Machine-learning estimates, not calculations

formula; theory; interfacial work of separation [J m-2]
P63/mmc Hf(0001) on Pm-3m HfRu(100); ML-predicted r2SCAN+rVV10; 5.43